Estimated by a model fitted to DFT

Within ML-predicted HSE06 hybrid DFT, H at an interstitial site adjacent to K incorporated on the Zn sublattice in sphalerite zinc telluride (remark: shallow levels aren't counted) is found to have a transition level below conduction band (0/-2) of 0.59 eV.

Within surrogate HSE06 hybrid DFT, V_{Si}-mediated Hf_{Si} diffusion in diamond-cubic silicon [Fd-3m] (1+ charge state) is found to have a migration barrier of 2.35 eV.

Within surrogate HSE06 hybrid DFT, In_{Al}–B_{Al} in w-aluminum nitride (remark: shallow levels aren't counted) is found to have a transition level above valence band (+1/0) of 0.64 eV.

Lu_{Ga}–Ga_{As} in zincblende gallium arsenide was studied in ML-estimated HSE06 hybrid DFT, where its binding energy (positive if they attract) (Ga_As(0) + Lu_Ga(0) → Ga_As–Lu_Ga(0)) equals 0.32 eV.

Na_{i}–Nb_{Hf} in monoclinic hafnium oxide [P2_1/c] was studied in ML-HSE06 hybrid DFT (remark: shallow levels aren't counted), where its transition level above valence band (+2/+1) equals 3.49 eV.

Within ML-predicted r2SCAN meta-GGA, migration of the ruthenium interstitial in zincblende gallium antimonide [F-43m] (neutral charge state) is found to have a migration barrier of 0.8 eV.

Within surrogate HSE06 hybrid DFT, Zn_{Zr}–Mg_{Zr} in monoclinic zirconia [P2_1/c] (remark: shallow levels aren't counted) is found to have a transition level above valence band (-1/-2) of 1.46 eV.

S_{N}–As_{N} in β-silicon nitride was studied in ML-estimated HSE06 hybrid DFT, where its binding energy (positive if they attract) (As_N(0) + S_N(-1) → As_N–S_N(-1)) equals 0.49 eV.

Within ML-predicted HSE06 hybrid DFT, interstitial H next to interstitial Zn in wurtzite ZnO [P63mc] (remark: shallow levels aren't counted) is found to have a transition level above valence band (+3/+1) of 2.21 eV.

V_{O}-mediated C_{O} diffusion in β-gallium oxide [C2/m] (2+ charge state) was studied in ML-predicted r2SCAN meta-GGA, where its migration barrier equals 2.32 eV.

Within ML-predicted r2SCAN meta-GGA, migration of the sulfur interstitial in rhombohedral yttrium oxyfluoride [R-3m] (neutral charge state) is found to have a migration barrier of 1.11 eV.

P on Mo's site next to Sn on Mo's site in 2H-MoS2 [P63/mmc] was studied in ML-predicted HSE06 hybrid DFT (remark: shallow levels aren't counted), where its transition level above valence band (-2/-3) equals 1.16 eV.